Approximate values: calculated results with some random noise added.

The entry for F on O's site next to Sc on Hf's site in HfZrO4 (Pc, an ordered alloy) records the approximate r2SCAN minimum computed energy of the pair at 4.45 Å relative to the pair at its shortest separation (total charge 0) as 0.39 eV.
With exchange and correlation described by approximate r2SCAN, the minimum computed energy of the pair at 4.37 Å relative to the pair at its shortest separation (total charge -2) for the Hf_{Al}–V_{Al} complex in wurtzite AlN (#186) is 0.82 eV.
For reference, the approximate r2SCAN minimum computed energy of the pair at 4.36 Å relative to the pair at its shortest separation (total charge -2) for the C_{O}–Sn_{Hf} complex in baddeleyite-type HfO₂ is about 1.09 eV.
Approximate r2SCAN predicts the minimum computed energy of the pair at 4.36 Å relative to the pair at its shortest separation (total charge +3) for O on C's site next to P on C's site in 4H-SiC (P63mc) to be -0.36 eV.
The approximate r2SCAN value of the minimum computed energy of the pair at 3.23 Å relative to the pair at its shortest separation (total charge +1) for the F_{O}–Mg_{Zn} complex in B4 ZnO is about 0.05 eV.
In approximate r2SCAN, the minimum computed energy of the pair at 4.6 Å relative to the pair at its shortest separation (total charge 0) associated with the Mo_{W}–V_{S} complex in 2H-WS₂ is 0.1 eV.
For F on O's site next to Sn on Hf's site in monoclinic HfO2 (P21/c), approximate r2SCAN gives the minimum computed energy of the pair at 4.98 Å relative to the pair at its shortest separation (total charge +1) as 0.17 eV.
Going by approximate r2SCAN, the minimum computed energy of the pair at 5.02 Å relative to the pair at its shortest separation (total charge +2) for F on O's site next to Nb on Zr's site in monoclinic ZrO2 (P21/c) should be -0.49 eV.
The approximate r2SCAN minimum computed energy of the pair at 5.06 Å relative to the pair at its shortest separation (total charge -2) for N on S's site next to Ta on W's site in 2H-WS2 (P63/mmc) is about -0.18 eV.
Within the approximate r2SCAN approximation, the minimum computed energy of the pair at 4.01 Å relative to the pair at its shortest separation (total charge +2) for the As_{Ge}–Bi_{Ge} complex in diamond-cubic Ge takes the value about 0.0 eV.
The approximate r2SCAN prediction for the minimum computed energy of the pair at 4.91 Å relative to the pair at its shortest separation (total charge +1) of the La_{Zr}–V_{O} complex in baddeleyite (ZrO₂) is about 1.11 eV.
The approximate r2SCAN prediction for the minimum computed energy of the pair at 3.73 Å relative to the pair at its shortest separation (total charge -1) of the As_{N}–Ca_{Ga} complex in wurtzite GaN (remark: As_N–Ca_Ga can rearrange into a lower defect) is -0.92 eV.
In the approximate r2SCAN description of the Cl_{S}–V_{S} complex in 2H-WS₂, the minimum computed energy of the pair at 4.44 Å relative to the pair at its shortest separation (total charge +1) is about 0.08 eV.
In the case of the B_{C}–Mg_{Si} complex in 4H-SiC (remark: B_C–Mg_Si can rearrange into a lower defect), the minimum computed energy of the pair at 3.61 Å relative to the pair at its shortest separation (total charge -3) from approximate r2SCAN is -1.0 eV.
Applied to the Al_{Y}–Hf_{Y} complex in cubic Y₂O₃ (#206), approximate r2SCAN gives the minimum computed energy of the pair at 5.31 Å relative to the pair at its shortest separation (total charge +1) as about 0.1 eV.
